CuAlSe<sub>2</sub>(110)/SrO(100), fit 2; ML-r²SCAN+rVV10 (remark: this method failed a lab check); W<sub>sep</sub>: 0.7 J/m2
TaNi<sub>2</sub> contact to AlSb(001); ML-r²SCAN with HSE06 band edges (remark: this method failed a lab check); barrier height Φ<sub>Bn</sub>: 1.0 eV